- Rb2SnSeO2 (Cc): ML-r2SCAN+rVV10 hole mass 4 m0
- Ba3Ge2B6O16 (P-1), (001) surface, from the bulk band edges: ML-hybrid DFT (HSE06) VBM depth below vacuum 7.3 eV
- KSc(CO3)2 (R-3c): ML-DFT (r2SCAN) direction-averaged coefficient of linear thermal expansion (CLTE) at 300 K 13 ×10⁻⁶ K⁻¹
- WS2 monolayer/ZrN(100) interface: ML-r2SCAN+rVV10 unrelaxed work of separation W_sep 1.1 J m⁻²